Estimates for ideal, clean interfaces

Formula & Method & Remark & Ideal work of separation [J/m²] \\
\hline
CaCu5-type YCo$_{5}$ (11$\bar{2}$1)/ε-Ni$_{3}$N (10$\bar{1}$1) & estimated r2SCAN+rVV10 & - & 4.06 \\
I4/mmm MoSi2(110) on I4/mmm Bi2O2Se(101) & estimated r2SCAN+rVV10 & this method failed a lab check: work of separation & 0.92 \\
Ba (110)/α-cristobalite-type SiO$_{2}$ (111) & estimated r2SCAN+rVV10 & this method failed a lab check: a work of adhesion's change between two substrates & 1.52 \\
Cr (110)/NiSi (011) & estimated r2SCAN+rVV10 & this method has passed no lab check, and failed one on pairs that react & 3.79 \\
CsCl-type YAg (100)/cubic SrZrO$_{3}$ (100) & estimated r2SCAN+rVV10 & this method failed a lab check: work of separation & 2.09 \\
α-Li$_{3}$N (10$\bar{1}$0)/rhombohedral RbDyO$_{2}$ (10$\bar{1}$4) & estimated r2SCAN+rVV10 & - & 1.18 \\
orthorhombic Y$_{3}$Ge$_{5}$ (001)/cubic AlAs (100) & estimated r2SCAN+rVV10 & this method failed a lab check: work of separation & 2.03 \\
cubic perovskite KMgH$_{3}$ (110)/cubic Ge (110) & estimated r2SCAN+rVV10 & - & 1.35 \\
Fm-3m Rb2Se(111) on P42/mnm ZnF2(100) & estimated r2SCAN+rVV10 & - & 0.32 \\
cubic InSb (110)/tetragonal ZnF$_{2}$ (100) & estimated r2SCAN+rVV10 & - & 0.51 \\
rhombohedral perovskite LaCuO$_{3}$ (01$\bar{1}$2)/B2 NdCd (110) & estimated r2SCAN+rVV10 & - & 5.52 \\
R-3c InF3(0001) on P6322 BaAl2O4(0001) & estimated r2SCAN+rVV10 & - & 1.4 \\
Fd-3m TiW(111) [bcc (111)] on Pm-3m PrB6(111) & estimated r2SCAN+rVV10 & - & 3.32 \\
MAX-phase V$_{2}$GaC (0001)/γ-Ca$_{2}$GeO$_{4}$ (010) & estimated r2SCAN+rVV10 & this method failed a lab check: work of separation & 1.49 \\
orthorhombic Pd$_{3}$B (110)/cubic LaP (100) & estimated r2SCAN+rVV10 & this method failed a lab check: work of separation & 2.08 \\
orthorhombic MoP$_{2}$ (010)/orthorhombic BaPd (111) & estimated r2SCAN+rVV10 & - & 1.89 \\